# Predictions of a model fitted to DFT for possibly hypothetical materials (not calculations)

cesium fluorosulfite (CsSO2F) in Pnma, No. 62; ML-r2SCAN; Poisson's ratio: 0.313